Surrogate-model predictions for materials that may not exist.

a-Ba0.55Te0.4Si0.05O1.45 by ML-r2SCAN+rVV10 (remark: a learned potential made the glass) -> density 5.24 g cm⁻³
a-Zn0.74Hf0.18Sn0.08O1.26 by ML-r2SCAN+rVV10 (remark: a learned potential made the glass) -> density 6.63 g cm⁻³
a-Hf0.44Sn0.26Si0.23La0.07O1.965 by ML-r2SCAN+rVV10 (remark: a learned potential made the glass) -> density 6.76 g cm⁻³
amorphous Ga33Ta19Se48 by ML-r2SCAN+rVV10 (remark: a learned potential made the glass) -> density 6.66 g cm⁻³
a-In0.78Ga0.2Sn0.02O1.51 by ML-r2SCAN+rVV10 (remark: a learned potential made the glass) -> density 6.61 g cm⁻³
amorphous Bi52In40Sn8 oxide by ML-r2SCAN+rVV10 (remark: a learned potential made the glass) -> density 7.67 g cm⁻³
a-B0.47La0.27Ge0.26O1.63 by ML-r2SCAN+rVV10 (remark: a learned potential made the glass) -> density 4.20 g cm⁻³
amorphous Pd36Zr24Zn19Si21 by ML-r²SCAN (remark: a learned potential made the glass) -> density 7.76 g cm⁻³
amorphous Ge65Hf16Ti13As6 oxide by ML-r2SCAN+rVV10 (remark: a learned potential made the glass) -> density 4.57 g cm⁻³
amorphous Fe46Co25B17Si12 by ML-r²SCAN (remark: a learned potential made the glass) -> density 7.26 g cm⁻³
Fe36Nb27Si21Ta16 amorphous alloy by ML-r²SCAN (remark: a learned potential made the glass) -> density 9.12 g cm⁻³
Si15Ta9W4Zr72 amorphous alloy by ML-r²SCAN (remark: a learned potential made the glass) -> density 7.39 g cm⁻³
amorphous Hf50Sr37Si13 oxynitride with 6% N by ML-r2SCAN+rVV10 (remark: a learned potential made the glass) -> density 6.60 g cm⁻³
a-Ga0.61Ta0.39O1.89 by ML-r2SCAN+rVV10 (remark: a learned potential made the glass) -> density 6.29 g cm⁻³
a-Bi0.37Nb0.33Zr0.3O1.98 by ML-r2SCAN+rVV10 (remark: a learned potential made the glass) -> density 6.35 g cm⁻³
a-YZrOxNy (Y:Zr = 85:15, O:N = 89:11) by ML-r2SCAN+rVV10 (remark: a learned potential made the glass) -> density 5.13 g cm⁻³